Rough figures, taken from calculations and perturbed at random

{"formula": "θ-Al2O3", "case": "V_Al vacancy", "xc": "approximate HSE06", "remark": "the host may rearrange around v_Al(+1)", "E(+1/0) − E_VBM [eV]": 0.48}
{"formula": "monoclinic HfO2", "sg": "P21/c", "case": "barium on the hafnium site next to strontium replacing a hafnium atom", "xc": "approximate HSE06", "remark": "the host may rearrange around Ba_Hf–Sr_Hf(0)", "0/-2 level, VBM-referenced [eV]": 1.78}